Surrogate-model predictions

alpha-quartz SiO$_2$ (space group P3$_2$21, No. 154), complex of Be in an interstitial position and a B atom occupying a Si lattice site by estimated hybrid DFT (HSE06) (remark: shallow levels aren't counted) -> (+/-) level relative to the valence band maximum 6.47 eV
baddeleyite-type HfO$_2$, complex of a Sr atom occupying a Hf lattice site and a P atom occupying a Hf lattice site by ML-predicted hybrid DFT (HSE06) (remark: shallow levels aren't counted) -> (-/3-) level relative to the valence band maximum 4.56 eV
4H-SiC, complex of a Na atom occupying a Si lattice site and a Mg atom occupying a Si lattice site by ML-estimated hybrid DFT (HSE06) (remark: shallow levels aren't counted) -> (0/-) level relative to the valence band maximum 0.88 eV
sapphire (Al$_2$O$_3$), complex of a F atom occupying an O lattice site and an As atom occupying an Al lattice site by ML-estimated hybrid DFT (HSE06) (remark: shallow levels aren't counted) -> (-/3-) level relative to the valence band maximum 7.22 eV
InGaZnO$_4$ (space group P2/m, No. 10), complex of F in an interstitial position and a Mg atom occupying a Ga lattice site, atomically ordered alloy by ML-estimated hybrid DFT (HSE06) (remark: shallow levels aren't counted) -> (-/2-) level relative to the valence band maximum 1.45 eV